Estimates, from a fitted model

Columns: ML-estimated highest optical phonon frequency [cm⁻¹]; ML-estimated bulk modulus B [GPa]; ML-estimated shear modulus [GPa]; ML-estimated Debye temperature Θ_D [K]; ML-estimated thermal conductivity [W/(m K)]
PdP, 421 140 48.0 295 18
Ba5O8, 745 74 31.4 289 1.7
Ba2As1.8P0.2O7, 977 59 27.6 315 1.7
Na2Mn3V2H2O10, 1575 70 33.1 424 2.1
BaSi2(BiO4)2, 998 63 40.4 337 1.4
Tb5S7, 329 90 40.3 292 2.0
CaBi2Te4, 153 36 19.5 173 1.0
YGeO3, 763 140 56 454 8
K5TeH3, 737 15 9.9 223 1.8
PbIn2CuO5, 637 120 49.2 332 3.0
KNiC2, 1945 35 18.1 289 7.0
K2Ag3AsIr2Se8, 269 35 14.8 164 0.45
Ta0.12Pd0.88 (space group Fm-3m), 221 200 71 302 38
Rh0.92Pb0.08O2, 717 240 78 467 15
PrMgO3 (space group Pnma, No. 62), 656 140 83 495 4.4
Ba4Ca3Te2O13, 735 120 67 439 2.7
samarium tritelluride (SmTe3), 173 45 24.1 176 23
Ga3AsP2, 370 80 52 402 26
Sr7N6C (space group Pbcn, No. 60), 1570 57 23.0 274 2.1
La2Rb6Se3O12, 757 37 17.6 241 1.0
RbFe(NH2)4, 3267 25 14.4 342 1.9
Ca2ErSbRuO4, 674 100 47.1 331 6.3
Ag1.89Cu0.1Se, 214 62 13.0 154 0.26
Li2Cr(RuO4)2 (space group P-1), 753 100 53 479 3.6